compound	space group	functional	static dielectric constant
monoclinic Ca7Sc2O10	P21, no. 4	ML-r2SCANh	16